Machine-learning estimates, not calculations

{"compound": "W(110) on Ca-ended CaSnO3(010) (orthorhombic perovskite structure)", "method": "ML-estimated r²SCAN+rVV10", "remark": "this method failed a lab check: a work of adhesion's change between two substrates", "work of separation [J/m²]": 1.61}
{"compound": "P63/mmc MnBi(10-10) on Pnnm PtGe2(101)", "method": "ML-estimated r²SCAN+rVV10", "work of separation [J/m²]": 1.5}
{"compound": "SrHg(100) on a silicon(111) substrate", "method": "ML-estimated r²SCAN+rVV10", "remark": "this method failed a lab check: work of separation", "work of separation [J/m²]": 2.46}
{"compound": "I4/mcm W5Si3(110) on P-6m2 LiPd(10-10)", "method": "ML-estimated r²SCAN+rVV10", "work of separation [J/m²]": 3.62}
{"compound": "monoclinic molybdenum dioxide (010) on a vanadium aluminum carbide (0001) substrate", "method": "ML-estimated r²SCAN+rVV10", "work of separation [J/m²]": 4.38}
{"compound": "palladium diantimonide (111) on a LuRh2(111) substrate", "method": "ML-estimated r²SCAN+rVV10", "work of separation [J/m²]": 3.25}
{"compound": "gold(110) on a barium hexafluoronickelate(IV) (11-20) substrate", "method": "ML-estimated r²SCAN+rVV10", "remark": "this method failed a lab check: work of separation", "work of separation [J/m²]": 0.92}
{"compound": "SrGd2O4(001) on a lithium sulfide (110) substrate", "method": "ML-estimated r²SCAN+rVV10", "work of separation [J/m²]": 0.64}
{"compound": "Hf3Si2(111) on a NbIr3(100) substrate", "method": "ML-estimated r²SCAN+rVV10", "work of separation [J/m²]": 5.28}
{"compound": "zirconium tritelluride (001) on a zinc indium telluride (100) substrate", "method": "ML-estimated r²SCAN+rVV10", "remark": "this method failed a lab check: work of separation", "work of separation [J/m²]": 0.24}
{"compound": "Cu3Au(100) on an Ir3Ge7(100) substrate", "method": "ML-estimated r²SCAN+rVV10", "work of separation [J/m²]": 2.77}
{"compound": "gallium phosphate (0001) on a copper indium oxide (01-12) substrate", "method": "ML-estimated r²SCAN+rVV10", "work of separation [J/m²]": 1.32}
{"compound": "platinum(111) on a trinickel silicide (111) substrate", "method": "ML-estimated r²SCAN+rVV10", "work of separation [J/m²]": 4.31}
{"compound": "Pnma TiSi(110) on Cmcm ZrSi2(010)", "method": "ML-estimated r²SCAN+rVV10", "work of separation [J/m²]": 2.94}
{"compound": "dinickel boride (110) on a lithium chloride (100) substrate", "method": "ML-estimated r²SCAN+rVV10", "remark": "this method failed a lab check: work of separation", "work of separation [J/m²]": 0.85}
{"compound": "tungsten mononitride (0001) on a Ta5B6(010) substrate", "method": "ML-estimated r²SCAN+rVV10", "work of separation [J/m²]": 6.78}